# ML estimates for possibly hypothetical materials (not calculations)

[ML-r²SCAN] ZrPb2O6 in #136: mean lattice thermal conductivity with one isotope of each element at 300 K by the Boltzmann equation in r2SCAN = 10 W/(m K)